Approximate values from a learned model.

ML-r2SCAN meta-GGA run on gallium in copper at 750 K finished: ΔG_seg (bulk → GB) = -0.22 eV
ML-r2SCAN meta-GGA run on oxygen in aluminum at 400 K finished: ΔG_seg (bulk → GB) = -0.37 eV
ML-r2SCAN meta-GGA run on calcium in nickel at 700 K finished: ΔG_seg (bulk → GB) = -1.60 eV
ML-r2SCAN meta-GGA run on gold in ruthenium at 750 K finished: ΔG_seg (bulk → GB) = -0.69 eV
ML-r2SCAN meta-GGA run on chromium in palladium at 600 K finished: ΔG_seg (bulk → GB) = -0.06 eV
ML-r2SCAN meta-GGA run on La in Ag at 600 K finished: ΔG_seg (bulk → GB) = -0.93 eV
ML-r2SCAN meta-GGA run on K in Co at 600 K finished: ΔG_seg (bulk → GB) = -1.88 eV
ML-r2SCAN meta-GGA run on ruthenium in aluminum at 650 K finished: ΔG_seg (bulk → GB) = -0.48 eV
ML-r2SCAN meta-GGA run on sulfur in ruthenium at 550 K finished: ΔG_seg (bulk → GB) = -1.68 eV
ML-r2SCAN meta-GGA run on tin in tantalum at 800 K finished: ΔG_seg (bulk → GB) = -0.43 eV
ML-r2SCAN meta-GGA run on Cr in Cu at 750 K finished: ΔG_seg (bulk → GB) = -0.30 eV
ML-r2SCAN meta-GGA run on lanthanum in aluminum at 550 K finished: ΔG_seg (bulk → GB) = -1.81 eV